Task: estimate the ML-r2SCAN result for a single Mg ↔ Sn site swap in Th3Mg2Sn3N8 (Cmm2) (charge: 0).
Answer: formation energy of a close antisite pair 0.22 eV

Q: What does ML-r²SCAN+rVV10 give for C21H14CaFTh2 (P-1)?
A: The mh* is 3.3 m₀.

Task: estimate the ML-r2SCAN result for TaV5N4 (C2/m).
Answer: electrical resistivity at 300 K 54 uOhm cm

Task: estimate the ML-r²SCAN+rVV10 with HSE06 band edges result for Pnnm OsP2(010) on R3m InSe(0001).
Answer: VBO (OsP2 − InSe) -0.28 eV

Q: What does ML-r2SCAN give for a dilute Ti solute in Ir (Fm-3m)?
A: The solution energy E_sol (elemental solute reference) is -2.86 eV.

Task: estimate the ML-HSE06+SOC result for Al0.8125Ga0.1875Sb/Hg0.375Mg0.625Se0.8125Te0.1875, (001) orientation, at the in-plane lattice constant of Al0.5625Ga0.4375Sb (remark: this method failed a lab check).
Answer: CBO (Hg0.375Mg0.625Se0.8125Te0.1875 − Al0.8125Ga0.1875Sb) -1.01 eV

Q: What does ML-HSE06 give for the (10-2) surface of K6Ti2O7 (P21/c) (from the bulk band edges)?
A: The E_vac − E_VBM is 4.82 eV.

Task: estimate the ML-r²SCAN+rVV10 result for CsRb2Ca2Br7 (C2/m).
Answer: heat of formation -2.19 eV per atom

Task: estimate the ML-r²SCAN+rVV10 with HSE06 band edges result for monolayer PdSe2 in contact with CoSi2(111) (remark: this method failed a lab check).
Answer: Schottky barrier to the conduction band 1.02 eV

Q: What does ML-r2SCAN give for amorphous Ta69Hf25Sr6 oxide (remark: a learned potential made the glass)?
A: The static dielectric constant ε0 is 18.0.

Task: estimate the ML-HSE06, on the structure from r²SCAN result for C12H10N2O4SZn (C2/c).
Answer: ion-clamped dielectric constant from the HSE06 hybrid functional 2.92

Q: What does ML-DD-RSH-CAM give for a N dopant on a S site in Ba2BiInS5 (Cmc2_1) (remark: further charges may be stable)?
A: The ε(0/1-) − Ev is 0.81 eV.

Q: What does ML-HSE06 give for PrTaO4 (P21/c)?
A: The high-frequency dielectric constant is 4.38.

Task: estimate the ML-r²SCAN+rVV10 result for a (100)-oriented La2MgNS2F surface (P2_1/m).
Answer: E_vac − E_VBM 5.19 eV

Task: estimate the ML-r2SCAN result for Y3OsO7 (C222_1).
Answer: effective mass of electrons 1.63 m₀

Task: estimate the ML-HSE06+SOC result for Ge/In0.125Al0.875P, (001) orientation, at the in-plane lattice constant of GaAs (remark: this method failed a lab check).
Answer: CBO (In0.125Al0.875P − Ge) -0.28 eV

Task: estimate the ML-r²SCAN with HSE06 band edges result for the AlGaN2(0001)–ZrVSi interface (remark: this method failed a lab check).
Answer: Schottky barrier to the conduction band 0.90 eV

Q: What does ML-HSE06+SOC give for Si0.9375Ge0.0625/AlAs0.75Sb0.25 on GaAs(110) (remark: this method failed a lab check)?
A: The CBO (AlAs0.75Sb0.25 − Si0.9375Ge0.0625) is 0.25 eV.

Q: What does ML-r2SCAN give for a (11-20)-oriented Mg4ZnO5 surface (R-3) (from the bulk band edges)?
A: The E_vac − E_VBM is 5.34 eV.

Q: What does ML-r2SCAN give for Dy4O4(BO3)Cl (P2_1/c) (remark: 4f levels left out)?
A: The estimated energy gap is 5.29 eV.

Task: estimate the ML model of a dielectric-dependent hybrid+SOC result for PbSnO3/KTaO3, (001) orientation, at the in-plane lattice constant of SrSnO3 (remark: this method failed a lab check).
Answer: CBO (KTaO3 − PbSnO3) 0.08 eV

Q: What does an ML model of the study of a defect (r²SCAN, against HSE06's band edges) give for Sc on Ti's site in Zn2Ti3O8 (P4332) (remark: further charges may be stable)?
A: The defect formation energy at mid-gap under the most favorable growth conditions is 0.90 eV.

Q: What does ML-LDA give for YPdBi2 (Pmmn)?
A: The estimated energy gap is 0.00 eV.

Task: estimate the ML-r2SCAN result for the GaAs(110)–Pt3Zn interface.
Answer: γ_int 0.26 J m⁻²